Estimated by a model fitted to DFT

Task: estimate the ML-estimated r2SCAN meta-GGA result for ruthenium interstitial migration in 3C-carborundum (charge state 0).
Answer: migration barrier 2.15 eV